Estimated by a model fitted to DFT

[ML-predicted r2SCAN+rVV10] cubic La(111)/TiRu(100): work per unit area to separate the interface into two free surfaces = 4.12 J/m2
[ML-predicted r2SCAN+rVV10] P-6m2 MoP(0001) on Im-3m W(110): work per unit area to separate the interface into two free surfaces = 5.94 J/m2
[ML-predicted r2SCAN+rVV10] NbPd3(112)/Ti3Al(0001): work per unit area to separate the interface into two free surfaces = 4.66 J/m2
[ML-predicted r2SCAN+rVV10] CsPbCl3(100)/RbF(100): work per unit area to separate the interface into two free surfaces = 0.4 J/m2
[ML-predicted r2SCAN+rVV10] NbIr3(100)/Fe3O4(100): work per unit area to separate the interface into two free surfaces = 3.47 J/m2
[ML-predicted r2SCAN+rVV10] monoclinic Ga2O3(100)/Ba2CaWO6(001): work per unit area to separate the interface into two free surfaces = 1.44 J/m2
[ML-predicted r2SCAN+rVV10] AlB2-type YSi2(11-20)/TaSi2(10-11): work per unit area to separate the interface into two free surfaces = 2.16 J/m2
[ML-predicted r2SCAN+rVV10] Ni3C(01-12)/AlB2-type YSi2(11-20): work per unit area to separate the interface into two free surfaces = 3.74 J/m2